These calculated values have been blurred a little, so none is exact.

Approximate HSE06 | a substitutional niobium impurity at the hafnium site in monoclinic HfO$_2$ (P2$_1$/c) | donor level (+/0) above E$_v$ | 3.86 eV
At the approximate PBE0 level, the double acceptor level (-/2-) above E$_v$ for a niobium–hydrogen defect pair (Nb$_{\mathrm{Zr}}$–H$_{\mathrm{i}}$) in m-ZrO$_2$ is 4.96 eV.
Approximate r2SCAN | a lanthanum–oxygen divacancy (V$_{\mathrm{La}}$–V$_{\mathrm{O}}$) in rhombohedral AlLaO$_3$ (R$\bar{3}$c) | double donor level (2+/+) above E$_v$ | about -0.07 eV
The double donor level (2+/+) above E$_v$ that approximate PBE0 assigns to a strontium–tantalum defect pair (Sr$_{\mathrm{Hf}}$–Ta$_{\mathrm{Hf}}$) in ferroelectric orthorhombic HfO$_2$ (remark: the host may rearrange around Sr_Hf–Ta_Hf(+2); the host may rearrange around Sr_Hf–Ta_Hf(+1)) is 0.74 eV.
With exchange and correlation described by approximate PBE0, the transition level (2-/4-) above E$_v$ for a silicon–silicon defect pair (Si$_{\mathrm{Hf}}$–Si$_{\mathrm{Hf}}$) in zircon-type HfSiO$_4$ (remark: some electrons of Si_Hf–Si_Hf(-4) may be the host's own; Si_Hf–Si_Hf(-4) may not be converged) is about 7.45 eV.
As for a sulfur–vacancy defect pair (S$_{\mathrm{O}}$–V$_{\mathrm{O}}$) in B4 ZnO, the transition level (2+/0) above E$_v$ with approximate PBE0 comes out at 2.0 eV.
System: a chlorine–nitrogen defect pair (Cl$_{\mathrm{O}}$–N$_{\mathrm{O}}$) in Cu$_2$O (Pn$\bar{3}$m) (remark: Cl_O–N_O can rearrange into a lower defect); functional: approximate HSE06; donor level (+/0) above E$_v$: about -0.1 eV.
Approximate PBE0 puts the donor level (+/0) above E$_v$ for a fluorine–fluorine defect pair (F$_{\mathrm{O}}$–F$_{\mathrm{i}}$) in ZnGaInO$_4$ (P2/m, long-range-ordered alloy) at 0.67 eV.
For a system consisting of a substitutional nitrogen impurity at the oxygen site in rutile SnO$_2$ (P4$_2$/mnm), the approximate HSE06 acceptor level (0/-) above E$_v$ is 1.9 eV.
